Surrogate-model predictions for known or invented materials (not simulated directly)

According to ML-r2SCAN+rVV10 with HSE06 band edges, S on Be's site in MgBe2S3 (space group Cc) (remark: further charges may be stable) has a (0/-) acceptor level above the valence band of 2.29 eV.
At the ML-DFT-HSE06 level, C_O in tetragonal SnSrTeO6 (space group P-4m2) (remark: further charges may be stable) shows a (0/-) acceptor level above the valence band of 3.70 eV.
According to ML-DFT-HSE06, Mg_Al in monoclinic aluminum oxide (Al2O3) (space group C2/m) (remark: further charges may be stable) has a (0/-) acceptor level above the valence band of 0.62 eV.
At the ML-DD-RSH-CAM level, Li on Ca's site in Ca2Ge3O8 (space group C2/m) (remark: further charges may be stable) shows a (0/-) acceptor level above the valence band of 2.48 eV.
According to ML-r2SCAN with HSE06 band edges, P_Mg in monoclinic Mg7AcGe7P15 (space group P21) (remark: further charges may be stable) has a (0/-) acceptor level above the valence band of 1.41 eV.
According to ML-r2SCAN+rVV10 with HSE06 band edges, N_Sb in monoclinic antimony(III) phosphate (SbPO4) (space group P21/m) (remark: further charges may be stable) has a (0/-) acceptor level above the valence band of 2.27 eV.
According to ML-DFT-HSE06, V_Mg in orthorhombic MgCaGe (space group Pnma) (remark: further charges may be stable) has a (0/-) acceptor level above the valence band of 0.00 eV.
At the ML-r2SCAN+rVV10 with HSE06 band edges level, N_S in orthorhombic ordered GeSe0.5S0.5 (space group Pmc21) (remark: further charges may be stable) shows a (0/-) acceptor level above the valence band of 0.23 eV.
According to ML-DD-RSH-CAM, Si_N in tetragonal ScSi3N5 (space group I4/m) (remark: further charges may be stable) has a (0/-) acceptor level above the valence band of 3.37 eV.
According to ML-DD-RSH-CAM, P_S in hexagonal β-copper thiocyanate (remark: further charges may be stable) has a (0/-) acceptor level above the valence band of 2.15 eV.
According to ML-DFT-HSE06, Mo vacancy in Lu17Al6MoO36 (space group P1) (remark: further charges may be stable) has a (0/-) acceptor level above the valence band of 1.39 eV.
At the ML-r2SCAN with HSE06 band edges level, V_Li in monoclinic PaCa2Li3Se6 (space group C2/m) (remark: further charges may be stable) shows a (0/-) acceptor level above the valence band of 0.38 eV.
At the ML-r2SCAN with HSE06 band edges level, Li_Be in orthorhombic SnBeAsP (space group I212121) (remark: further charges may be stable) shows a (0/-) acceptor level above the valence band of 0.02 eV.
At the ML-r2SCAN with HSE06 band edges level, Er_Zr in cubic zirconium tungstate (ZrW2O8) (space group P213) (remark: further charges may be stable; 4f levels left out) shows a (0/-) acceptor level above the valence band of 1.45 eV.
According to ML-r2SCAN+rVV10 with HSE06 band edges, Ce vacancy in Cs2CeYSe4 (space group P-3m1) (remark: further charges may be stable) has a (0/-) acceptor level above the valence band of 1.04 eV.
According to ML-DD-RSH-CAM, Se vacancy in CdSe (space group R3m) (remark: further charges may be stable) has a (0/-) acceptor level above the valence band of 2.41 eV.